Approximate values: calculated results with some random noise added.

Checked the approximate HSE06 metastable (1−/2−) double acceptor level above the valence band for interstitial N adjacent to interstitial N (N_{i}–N_{i}) in 4H-silicon carbide (P6_3mc, No. 186) and got 1.77 eV.
Method: approximate r2SCAN; property: metastable (0/1−) acceptor level above the valence band; structure: C on O's site next to Nb on Hf's site in monoclinic HfO2 (P21/c); value: about 2.03 eV.
Turning to Al at a substitutional site adjacent to P at a substitutional site (Al_{C}–P_{C}) in carbon (Fd-3m, No. 227), the approximate HSE06 metastable (1−/2−) double acceptor level above the valence band amounts to about 4.11 eV.
For reference, the approximate HSE06 metastable (3+/2+) triple donor level above the valence band for a vacancy of O next to interstitial H in α-Al2O3 (R-3c) is 3.5 eV.
